Estimates for ideal, clean interfaces

## Pmmn Cu3Ge(100) on P63/mmc Os(10-10)
ML-predicted r²SCAN+rVV10 results
ideal work of separation (W_sep): 4.44 J/m^2

## Pm-3n Cr3Si(110) on P4/nmm TaMoN(001)
ML-predicted r²SCAN+rVV10 results
ideal work of separation (W_sep): 3.28 J/m^2

## I41/amd Sn(100)/P4/mbm Mo3B2(110) junction
ML-predicted r²SCAN+rVV10 results
ideal work of separation (W_sep): 3.26 J/m^2

## I41/amd Mo2N(001)/Pnnm RuAs2(101) junction
ML-predicted r²SCAN+rVV10 results
remark: this method failed a lab check: work of separation
ideal work of separation (W_sep): 2.96 J/m^2

## R-3 Ba2BiSbO6(11-20)/P21/m HfS3(001) junction
ML-predicted r²SCAN+rVV10 results
ideal work of separation (W_sep): 0.32 J/m^2

## Pm-3m ZrRu(100)/Im-3m W(100) junction
ML-predicted r²SCAN+rVV10 results
ideal work of separation (W_sep): 7.51 J/m^2

## P4/nmm CaHBr(001)/Pm-3m SrTiO3(110) junction
ML-predicted r²SCAN+rVV10 results
ideal work of separation (W_sep): 0.33 J/m^2

## Im-3m W(110) on R-3m RbNdSe2(10-11)
ML-predicted r²SCAN+rVV10 results
remark: this method failed a lab check: work of separation
ideal work of separation (W_sep): 1.19 J/m^2

## P4/mcc NbTe4(100)/P63/mmc Os(0001) junction
ML-predicted r²SCAN+rVV10 results
ideal work of separation (W_sep): 1.67 J/m^2

## C2/m Ni3Sn4(100)/P63/mmc Be(0001) junction
ML-predicted r²SCAN+rVV10 results
ideal work of separation (W_sep): 2.66 J/m^2

## P21/m Ir4Si5(001) on Fm-3m Co2FeAl(111)
ML-predicted r²SCAN+rVV10 results
ideal work of separation (W_sep): 4.57 J/m^2

## film of Ce(001) on orthorhombic perovskite-structured SrHfO3(001)
ML-predicted r²SCAN+rVV10 results
remark: this method failed a lab check: a work of adhesion's change between two substrates
separation work: 1.8 J/m^2

## P-3m1 TiSe2(0001) on R-3c Ti2O3(11-20)
ML-predicted r²SCAN+rVV10 results
ideal work of separation (W_sep): 0.57 J/m^2

## P63/mmc Sr(10-11) on Pm-3m LaMg(110)
ML-predicted r²SCAN+rVV10 results
ideal work of separation (W_sep): 1.04 J/m^2

## Fd-3m LiGa(110)/Pnnm RuAs2(001) junction
ML-predicted r²SCAN+rVV10 results
remark: this method failed a lab check: work of separation
ideal work of separation (W_sep): 2.08 J/m^2

## I4/mmm In(001) on Cmcm HfGe2(001)
ML-predicted r²SCAN+rVV10 results
ideal work of separation (W_sep): 1.39 J/m^2